We used a machine-learned model to estimate what the named method would give for every value below; these are not calculations or measurements. Some random noise has been added.

Turning to Si-I containing an extra Ta atom between lattice sites attached to the Sb4V cluster, the surrogate hybrid DFT (HSE06) capture energy (drop in energy on adding one neutral interstitial to the neutral cluster) amounts to 1.2 eV.
Entry for an interstitial vanadium atom at the interface of Si(100) with an overlayer of BaGe6 (remark: an idealized interface): surrogate DFT (r2SCAN) interface segregation energy (lowest-energy interface site minus semiconductor bulk site) = -1.2 eV.
The binding energy (positive if they attract) (between neutral defects) that surrogate hybrid DFT (HSE06) assigns to an O-for-F substitution complexed with a Zr-for-Ca substitution in CaF2 (Fm-3m, no. 225) is 6.84 eV.
Estimated bulk-to-interface segregation energy for Ga occupying one Si site at the buried interface of a-Sc0.6La0.4O1.5-covered Si(100) (remark: an idealized interface; a learned potential made the glass) (surrogate DFT (r2SCAN)): 0.03 eV.
Method: surrogate hybrid DFT (HSE06); property: sequential binding energy (energy with which the preformed neutral cluster holds one further neutral interstitial); structure: the defect in Ge made by adding interstitial Ag to the dopant-decorated vacancy Si4V; value: about 4.04 eV.
For the complex formed by a Sb atom occupying a Zn lattice site and the Cl interstitial in zinc-blende ZnS (#216), the binding energy (positive if they attract) (between neutral defects) at the surrogate hybrid DFT (HSE06) level of theory is 3.64 eV.
With exchange and correlation described by surrogate hybrid DFT (HSE06), the association energy (positive if bound) for neutral defects for a nearest-neighbor Pt(Y)–V(Y) pair in C-type yttrium sesquioxide is about 1.5 eV.
